Estimates for ideal, clean interfaces

| crystal | method | remark | work of separation [J/m^2] |
|---|---|---|---|
| chromium aluminum carbide (0001) deposited on LaRu₂(100) | ML-predicted r2SCAN+rVV10 | - | 4 |
| tantalum diarsenide (201̄) deposited on zinc metavanadate (001) | ML-predicted r2SCAN+rVV10 | this method failed a lab check: work of separation | 0.72 |
| Cmc21 MoP2(010) on P212121 ZnO2H2(001) | ML-predicted r2SCAN+rVV10 | this method failed a lab check: work of separation | 1.09 |
| zirconium(0001) deposited on LaCu₂(101̄1) | ML-predicted r2SCAN+rVV10 | - | 2.71 |
| Pt₂Ge₃(100) deposited on molybdenum phosphide (101̄1) | ML-predicted r2SCAN+rVV10 | - | 2.93 |
| yttrium dititanate (100) deposited on AgScO₂(011̄2) | ML-predicted r2SCAN+rVV10 | - | 0.93 |
| osmium(0001) deposited on RbLaO₂(0001) | ML-predicted r2SCAN+rVV10 | this method failed a lab check: work of separation | 0.57 |
| CoPt(101) deposited on tantalum nitride (101̄1) [P6̄m2] | ML-predicted r2SCAN+rVV10 | - | 4.41 |
| rubidium hydride (100) deposited on silver bromide (100) | ML-predicted r2SCAN+rVV10 | - | 0.78 |
| ditantalum boride (001) deposited on ScRh₃(100) | ML-predicted r2SCAN+rVV10 | - | 6.34 |
| Pd₂₀Te₇(112̄0) deposited on dirhodium phosphide (111) | ML-predicted r2SCAN+rVV10 | - | 2.5 |
| Pm-3m ScAl3(100) on P-3m1 CaCd2Sb2(0001) | ML-predicted r2SCAN+rVV10 | this method failed a lab check: work of separation | 1.3 |